Task: estimate the ML-r²SCAN result for Nb<sub>2</sub>AlC/Si(110).
Answer: specific interfacial energy 0.28 J/m²